Machine-learning estimates for possibly hypothetical materials:

When ZrNbO₄F (C2/m, no. 12) is calculated with ML-r2SCAN meta-GGA, the vibrational free energy at 298 K is 37 meV per atom. When Na2SrVGeF13 (P21/c) is calculated with ML-r2SCAN meta-GGA, the vibrational free energy at 298 K is 18 meV per atom. When Pd₂Mg₃ (P3̄m1, no. 164) is calculated with ML-r2SCAN meta-GGA, the vibrational free energy at 298 K is -17 meV per atom. When B1 HoS is calculated with ML-r2SCAN meta-GGA, the vibrational free energy at 298 K is -21 meV per atom.